Q: What does ML-r2SCAN+U give for Mn4B2O9 (Cc)?
A: The valence-band hole effective mass is 3.9 mₑ.

Q: What does ML-r2SCAN+rVV10 give for C11H16Cl2N2ORhS (P-1)?
A: The valence-band hole effective mass is 18.1 mₑ.

Q: What does ML-r2SCAN give for Na2Ti2O5 (R3m)?
A: The valence-band hole effective mass is 2.36 mₑ.

Q: What does ML-r2SCAN+rVV10 give for Sr3GaBiSe6 (P2_1/m)?
A: The valence-band hole effective mass is 1.17 mₑ.

Task: estimate the ML-r2SCAN+U+rVV10 result for KLiPuCl5 (P2_1).
Answer: valence-band hole effective mass 31.5 mₑ

Q: What does ML-r2SCAN+rVV10 give for FrBeCl3 (C2/m)?
A: The valence-band hole effective mass is 5.5 mₑ.

Task: estimate the ML-r2SCAN+rVV10 result for Ta3Rh4In2Sb3 (P-43m).
Answer: valence-band hole effective mass 0.79 mₑ

Q: What does ML-r2SCAN+rVV10 give for PbInI2Cl (Cmcm)?
A: The valence-band hole effective mass is 0.80 mₑ.

Task: estimate the ML-r2SCAN result for Rb2KCrH6 (Fm-3m).
Answer: valence-band hole effective mass 40 mₑ

Task: estimate the ML-r2SCAN+U result for AcMgPuO6 (Aea2).
Answer: valence-band hole effective mass 3.4 mₑ

Q: What does ML-r2SCAN+U give for Cu4Co3AlO8 (R-3m)?
A: The valence-band hole effective mass is 3.9 mₑ.

Q: What does ML-r2SCAN+rVV10 give for BaCa8ThSn2As10 (R3)?
A: The valence-band hole effective mass is 1.24 mₑ.

Task: estimate the ML-r2SCAN+U+rVV10 result for PuCo8Ru7Cl48 (C2).
Answer: valence-band hole effective mass 8.5 mₑ

Q: What does ML-r2SCAN+U give for Ni2Sc5SbO12 (I2_12_12_1)?
A: The valence-band hole effective mass is 7.1 mₑ.

Task: estimate the ML-r2SCAN result for K3NbO3S (P2_1/m).
Answer: valence-band hole effective mass 11.3 mₑ

Q: What does ML-r2SCAN give for EuMoO4Br (P-1)?
A: The valence-band hole effective mass is 2.45 mₑ.

Task: estimate the ML-r2SCAN result for Ba2(AsO4)F (I-42d).
Answer: valence-band hole effective mass 6.3 mₑ

Q: What does ML-r2SCAN give for Cs5TbMo4O16 (P6_3mc)?
A: The valence-band hole effective mass is 20.2 mₑ.

Q: What does ML-r2SCAN+U+rVV10 give for K2MnSnI6 (R3)?
A: The valence-band hole effective mass is 1.18 mₑ.

Task: estimate the ML-r2SCAN+U result for Ca3P2NO9 (P1).
Answer: valence-band hole effective mass 19.8 mₑ

Q: What does ML-r2SCAN+rVV10 give for LaNbSe4 (I-42m)?
A: The valence-band hole effective mass is 0.72 mₑ.

Q: What does ML-r2SCAN give for BiTa(As2O7)2 (P2_1/c)?
A: The valence-band hole effective mass is 4.8 mₑ.

Task: estimate the ML-r2SCAN result for K2AgH3 (P-3m1).
Answer: valence-band hole effective mass 1.93 mₑ

Q: What does ML-r2SCAN give for ordered Ba0.75Ca0.25MoO4 (P1)?
A: The valence-band hole effective mass is 7.5 mₑ.